Estimates for ideal, clean interfaces

Formula & Theory & Remark & Work of separation [J/m²] \\
\hline
orthorhombic Ti2Se(100) on top of cubic indium arsenide (110) & surrogate r2SCAN+rVV10 & this method failed a lab check: work of separation & 2.1 \\
Cd(0001) on TiSi2(001) (C49 structure) & surrogate r2SCAN+rVV10 & this method has passed no lab check, and failed one on pairs that react & 1.3 \\
hexagonal niobium diselenide (0001) on top of hexagonal indium nitride (10-10) & surrogate r2SCAN+rVV10 & this method failed a lab check: work of separation & 0.8 \\
cubic PtIn2(110) on top of tetragonal AlInP2(112) [zincblende (110)] & surrogate r2SCAN+rVV10 & this method failed a lab check: work of separation & 1.2 \\
hexagonal gallium(II) sulfide (0001) on top of cubic germanium telluride (111) & surrogate r2SCAN+rVV10 & - & 0.2 \\
titanium disilicide (001) [Cmcm] on top of tetragonal FeNi(101) & surrogate r2SCAN+rVV10 & - & 3.7 \\
orthorhombic BaPd(010) on top of cubic Mo3Ge(100) & surrogate r2SCAN+rVV10 & - & 1.7 \\
hexagonal lanthanum fluoride selenide (10-12) on top of cubic xenon(100) & surrogate r2SCAN+rVV10 & - & 0.2 \\
hexagonal PtSn(10-10) on top of cubic potassium hexafluorosilicate (110) & surrogate r2SCAN+rVV10 & this method failed a lab check: work of separation & 0.3 \\
Pnma PtSi(011) on R-3m Th3N4(0001) & surrogate r2SCAN+rVV10 & this method failed a lab check: work of separation & 2.2 \\
titanium aluminide (101)/V-terminated SrVO3(001) (cubic perovskite type) & surrogate r2SCAN+rVV10 & this method has passed no lab check, and failed one on pairs that react & 2.5 \\
rhombohedral HgIn(01-12) on top of hexagonal beryllium oxide (11-20) & surrogate r2SCAN+rVV10 & this method failed a lab check: work of separation & 0.4 \\
orthorhombic Cu3Al(001) on top of monoclinic tin niobate (100) & surrogate r2SCAN+rVV10 & this method failed a lab check: work of separation & 0.7 \\
trigonal Ti6O(0001) on top of tetragonal magnesium germanium arsenide (001) & surrogate r2SCAN+rVV10 & this method failed a lab check: work of separation & 2.8 \\
cubic iron rhodium (110) on top of orthorhombic lanthanum lutetium oxide (100) & surrogate r2SCAN+rVV10 & this method failed a lab check: work of separation & 1.9 \\
cubic palladium(111) on top of cubic lithium(110) & surrogate r2SCAN+rVV10 & - & 3.1 \\
cubic ErMg(111) on top of cubic CoGa(111) & surrogate r2SCAN+rVV10 & - & 3.7 \\
P4132 Ta3Al2C(100) on Pm-3m KHgF3(100) & surrogate r2SCAN+rVV10 & this method failed a lab check: work of separation & 4.2 \\
orthorhombic TlAgTe(001) on top of cubic gallium nitride (110) & surrogate r2SCAN+rVV10 & - & 0.9 \\
Im-3m Fe(111) on R-3c Al2O3(0001) & surrogate r2SCAN+rVV10 & this method failed a lab check: work of separation & 1.6 \\
R-3m Bi(0001) on Cmce Bi2TeO6(010) & surrogate r2SCAN+rVV10 & this method failed a lab check: work of separation & 0.6 \\
tetragonal zirconium dihydride (101) on top of tetragonal molybdenum dioxide (100) & surrogate r2SCAN+rVV10 & - & 1.9 \\
rhombohedral LaCuO3(10-14) on top of cubic cobalt disilicide (110) & surrogate r2SCAN+rVV10 & - & 4 \\
Ni(001) on Ti-ended Ti2SnC(0001) (211 MAX structure) & surrogate r2SCAN+rVV10 & this method has passed no lab check, and failed one on pairs that react & 5.2 \\
cubic LaPt2(110) on top of cubic potassium(110) & surrogate r2SCAN+rVV10 & - & 0.9 \\
orthorhombic tungsten ditelluride (001) on top of tetragonal Ba2Nb5O9(001) & surrogate r2SCAN+rVV10 & - & 0.9 \\
orthorhombic Cu3Sn(100) on top of rhombohedral indium monoselenide (0001) & surrogate r2SCAN+rVV10 & this method failed a lab check: work of separation & 0.3 \\
Fm-3m InTe(111) on Pm-3m Cu3Au(110) & surrogate r2SCAN+rVV10 & - & 1.8 \\
C2/m TiO(20-1) on P-3m1 Sc2C(0001) & surrogate r2SCAN+rVV10 & - & 2 \\
C2/c Cu6Sn5(110) on Fm-3m Al(111) & surrogate r2SCAN+rVV10 & - & 1.8 \\
cubic NdZn(111) on top of hexagonal Pt2Si3(0001) & surrogate r2SCAN+rVV10 & - & 2.9 \\
tetragonal InGaAs2(001) [zincblende (100)] on top of monoclinic aluminum niobate (001) & surrogate r2SCAN+rVV10 & - & 0.5 \\